Surrogate-model predictions

LaBi(100) [Fm-3m]/MoGe2(101) [Pnma] interface / ML-r2SCAN+rVV10 / work of separation: 1.59 J/m²
Pt2Ge3(201) [Pnma]/NbP(001) [I4_1md] interface / ML-r2SCAN+rVV10 / work of separation: 3.78 J/m²